Surrogate-model predictions (not first-principles results)

Task: estimate the ML-r2SCAN+rVV10 with HSE06 band edges result for a Bi(0001)/ZnGa₂O₄(001) (spinel structure) stack.
Answer: electron barrier 1.04 eV

Task: estimate the ML-PBEsol+U result for ScVO₂(SeO₃)₂ [P2₁/c, monoclinic].
Answer: static permittivity 9.4

Q: What does ML-DFT (r2SCAN) give for the (210) surface of HoTl [Pm3̄m, cubic]?
A: The surface energy is 0.98 J/m².

Task: estimate the ML-r2SCAN+rVV10 with HSE06 band edges result for Pnma TcP3(100) on P-421m BaTe3(001).
Answer: valence offset (film less substrate) 0.38 eV